# Estimates from a network trained on simulations for materials that may not exist (not simulated directly)

When AlCrSnN6 (space group P42nm) is calculated with ML-r2SCAN+U, the vl is 8.65 km s⁻¹.